Calculated results with some random noise added

According to approximate hybrid DFT (HSE06), a F interstitial neighboring Si-site vanadium in 4H-silicon carbide has a binding energy for neutral pair from neutral constituents (positive if bound) of 2.49 eV.

According to approximate hybrid DFT (HSE06), Al-site Zn neighboring Al-site Mg (Zn<sub>Al</sub>–Mg<sub>Al</sub>) in alpha-aluminum oxide (R-3c) has a binding energy for neutral pair from neutral constituents (positive if bound) of 0.24 eV.

At the approximate hybrid DFT (HSE06) level, a Cu interstitial neighboring Hf-site Y (Cu<sub>i</sub>–Y<sub>Hf</sub>) in m-hafnia shows a binding energy for neutral pair from neutral constituents (positive if bound) of 4.85 eV.

According to approximate hybrid DFT (HSE06), a substitutional Si dopant neighboring a substitutional As dopant (Si<sub>C</sub>–As<sub>C</sub>) in C (carbon) (Fd-3m) has a binding energy for Fermi energy at the conduction band edge (positive if bound) of -0.76 eV.

According to approximate hybrid DFT (HSE06), Ga on As's site next to Te on As's site in zinc-blende GaAs (F-43m) has a binding energy for (Ga<sub>As</sub>-Te<sub>As</sub>)<sup>0</sup> from Ga<sub>As</sub><sup>-1</sup> + Te<sub>As</sub><sup>+1</sup> (positive if bound) of -0.06 eV.

According to approximate hybrid DFT (HSE06), Zn-site Sn neighboring O-site Cl (Sn<sub>Zn</sub>–Cl<sub>O</sub>) in B4 zinc(II) oxide has a binding energy for neutral pair from neutral constituents (positive if bound) of 0.11 eV.

At the approximate hybrid DFT (HSE06) level, Ga on Si's site next to interstitial Mn in diamond cubic Si (Fd-3m) shows a binding energy for (Ga<sub>Si</sub>-Mn<sub>i</sub>)<sup>0</sup> from Ga<sub>Si</sub><sup>-1</sup> + Mn<sub>i</sub><sup>+1</sup> (positive if bound) of 0.8 eV.

At the approximate hybrid DFT (HSE06) level, Al-site Zr neighboring N-site C (Zr<sub>Al</sub>–C<sub>N</sub>) in w-aluminum nitride shows a binding energy for neutral pair from neutral constituents (positive if bound) of 4 eV.

At the approximate hybrid DFT (HSE06) level, Sn on In's site next to interstitial H in InGaZnO4 (P2/m) (an ordered alloy) shows a binding energy for (Sn<sub>In</sub>-H<sub>i</sub>)<sup>+2</sup> from Sn<sub>In</sub><sup>+1</sup> + H<sub>i</sub><sup>+1</sup> (positive if bound) of -0.58 eV.

According to approximate hybrid DFT (HSE06), Ga-site Ti neighboring Ga-site Hf (Ti<sub>Ga</sub>–Hf<sub>Ga</sub>) in beta-gallium(III) oxide has a binding energy for (Hf<sub>Ga</sub>-Ti<sub>Ga</sub>)<sup>+1</sup> from Hf<sub>Ga</sub><sup>+1</sup> + Ti<sub>Ga</sub><sup>0</sup> (positive if bound) of -0.49 eV.

At the approximate hybrid DFT (HSE06) level, the N vacancy neighboring Ga-site Si (V<sub>N</sub>–Si<sub>Ga</sub>) in alpha-gallium(III) nitride shows a binding energy for neutral pair from neutral constituents (positive if bound) of -0.5 eV.

At the approximate hybrid DFT (HSE06) level, a H interstitial neighboring O-site S (H<sub>i</sub>–S<sub>O</sub>) in alpha-quartz silicon dioxide shows a binding energy for (S<sub>O</sub>-H<sub>i</sub>)<sup>+1</sup> from S<sub>O</sub><sup>0</sup> + H<sub>i</sub><sup>+1</sup> (positive if bound) of 0.31 eV.